None of the values below was calculated or measured; each is a machine-learned estimate of what the named method would yield. Some random noise has been added.

Evaluating the best-site segregation energy for a single Au interstitial sitting between the Zn film and the Si(110) surface (remark: an idealized interface) with ML-r2SCAN gives about -2.7 eV.
[ML-r2SCAN] The best-site segregation energy (interface minus semiconductor interior) for the Zr interstitial at the interface that Si(110) forms with NbGe2 (CrSi2 type) (remark: an idealized interface) is about -2.8 eV.
At the ML-r2SCAN level, the minimum segregation energy (interface minus semiconductor interior, at the most favourable site) for H at an interstitial site at the plane of contact between Sn and Si(111) (remark: an idealized interface) is -1.1 eV.
Modelling substitutional Bi in the interfacial region of PtGe/Si(111) (remark: an idealized interface) with ML-r2SCAN, one finds that the segregation energy (negative when the best interface site is more stable than a site inside the semiconductor) is about -0.8 eV.
The short answer is that the ML-r2SCAN interface segregation energy for Cu at an interstitial site located at the SiGe(110)/NbC boundary (remark: an idealized interface) is about -1.5 eV.
The ML-r2SCAN number for the segregation energy (minimum dopant energy over interface sites minus its energy within the semiconductor) of a single Mg atom replacing Ge at the boundary between Ge(001) and a film of Bi (arsenic type) (remark: an idealized interface) is -1.0 eV.
We report the ML-r2SCAN dopant segregation energy (positive if the dopant prefers the semiconductor interior to every interface site) for a single S atom replacing Si located at the Si(001)/TiNi2Ga boundary (remark: an idealized interface) as about -1.89 eV.
The ML-r2SCAN result for the segregation energy of the Al interstitial at the Si(111) face beneath a layer of HfGe (remark: an idealized interface) is -2.26 eV.
For a system consisting of an interface between Er5Si3 and Si(111) containing interstitial Ti (remark: an idealized interface), the ML-r2SCAN interface segregation energy (lowest-energy interface site minus semiconductor bulk site) is about -1.5 eV.
ML-r2SCAN puts the interface segregation energy for Be occupying one Si site at the boundary between Si(111) and a film of NbPt2 (relaxed from COD 1523673) (remark: an idealized interface) at -1.78 eV.
The segregation energy (final minus initial energy as the dopant leaves the semiconductor interior for the best interface site) obtained with ML-r2SCAN for an interstitial S atom at the interface of Si(001) with an overlayer of YPd3 (remark: an idealized interface) is about -2.4 eV.
[ML-r2SCAN] The interfacial segregation energy for amorphous Si0.7Ge0.3O2 on Si(001) with a single Nb interstitial at the interface (remark: an idealized interface; a learned potential made the glass) is -3.8 eV.
Note on Se occupying one Si site at the interface that Si(110) forms with Sc2Pt (relaxed from COD 2106085) (remark: an idealized interface): interface segregation energy with ML-r2SCAN is about -2.3 eV.
